Estimates, from a fitted model

Tb6PtSe2 (P-62m)'s ML-estimated lattice constant c is 5.5 Å.